compound & method & remark & result \\
\hline
AlN/GaSb on GaN(10−10) & ML-HSE06 with spin–orbit coupling & this method failed a lab check & barrier height for electrons going from AlN to GaSb -0.9 eV \\
interface of ZnS$_{1-x}$Se$_x$ (x = 0.9375) with Zn$_{0.4375}$Mg$_{0.5625}$S$_{0.9375}$Te$_{0.0625}$ on a (001) ZnSe substrate & ML-HSE06 with spin–orbit coupling & this method failed a lab check & barrier height for electrons going from ZnS$_{0.0625}$Se$_{0.9375}$ to Zn$_{0.4375}$Mg$_{0.5625}$S$_{0.9375}$Te$_{0.0625}$ 0.3 eV \\